# Properties predicted by machine learning for materials that may not exist (not first-principles results)

We ran an ML model of a learned potential on amorphous Ga8Si10S65Se17 and found that its ρ is 2.45 g/cc.
When the (111) facet of Au6 Mg3 Sc4 U1 Zn2 in No. 99 is calculated with ML-DFT-r2SCAN, the E_vac − E_F is 3.62 eV.